Neural-network predictions for materials that may not exist (not first-principles results):

Formula & Method & Remark & Work of separation W$_{sep}$ without relaxation [J/m^2] \\
\hline
CdTi/HfO$_{2}$ stack, with 7 interfacial O atoms per nm² & ML-r2SCAN meta-GGA & a learned potential made the glass & 3.6 \\
Fe3Hf on amorphous HfO2 & ML-r2SCAN meta-GGA & a learned potential made the glass & 3.2 \\
Ni$_{3}$Sc/Al$_{2}$O$_{3}$ stack & ML-r2SCAN meta-GGA & a learned potential made the glass & 2.6 \\
crystalline WYC2 on amorphous HfO2 & ML-r2SCAN meta-GGA & a learned potential made the glass & 2.7 \\
Ru$_{3}$Ag/SiO$_{2}$ stack & ML-r2SCAN meta-GGA & a learned potential made the glass & 0.4 \\
crystalline Mo$_{3}$Ag/Al$_{2}$O$_{3}$ stack & ML-r2SCAN meta-GGA & a learned potential made the glass & 1.7 \\
crystalline Hf$_{3}$TaC$_{4}$/ZrO$_{2}$ stack & ML-r2SCAN meta-GGA & a learned potential made the glass & 2.2 \\
MnSi$_{3}$/HfO$_{2}$ stack, with 7 interfacial O atoms per nm² & ML-r2SCAN meta-GGA & a learned potential made the glass & 2.9 \\